ML estimates for possibly hypothetical materials (not first-principles results):

bilayer SnBi2Te2S2 / ML-r2SCAN+rVV10 (remark: this method failed a lab check) / work of separation 0.293 J/m²
double-layer Mg2Ga2Se5 / ML-r2SCAN+rVV10 (remark: this method failed a lab check) / work of separation 0.250 J/m²
bilayer ZnGe2Se6 / ML-r2SCAN+rVV10 (remark: this method failed a lab check) / work of separation 0.280 J/m²
double-layer AlTe / ML-r2SCAN+rVV10 (remark: this method failed a lab check) / work of separation 0.215 J/m²
1T-SbS2 bilayer / ML-r2SCAN+rVV10 (remark: this method failed a lab check) / work of separation 0.318 J/m²
bilayer ZnSeO3(H2O) / ML-r2SCAN+rVV10 (remark: this method failed a lab check) / work of separation 0.267 J/m²
bilayer MnCl2 / ML-r2SCAN+rVV10 (remark: this method failed a lab check) / work of separation 0.188 J/m²
double-layer NbRuS4 / ML-r2SCAN+rVV10 (remark: this method failed a lab check) / work of separation 0.373 J/m²
double-layer SnPS3 / ML-r2SCAN+rVV10 (remark: this method failed a lab check) / work of separation 0.241 J/m²
double-layer CaHBr / ML-r2SCAN+rVV10 (remark: this method failed a lab check) / work of separation 0.278 J/m²
bilayer Mo2PdS6 / ML-r2SCAN+rVV10 (remark: this method failed a lab check) / work of separation 0.345 J/m²
double-layer Ni2BiSe2 / ML-r2SCAN+rVV10 (remark: this method failed a lab check) / work of separation 0.483 J/m²